Estimated by a model fitted to DFT

monoclinic HfO2 in P21/c, Ag on Hf's site next to F on O's site; ML-estimated HSE06 hybrid DFT; pairing energy (EF at the CBM, isolated defects minus complex) 1.18 eV
hexagonal GaN, Hf_{Ga}-C_{N} associate; ML-HSE06 hybrid DFT; pairing energy ((C_{N}-Hf_{Ga}) (q = 0) formed from C_{N} (q = -1) + Hf_{Ga} (q = +1), isolated defects minus complex) 0.5 eV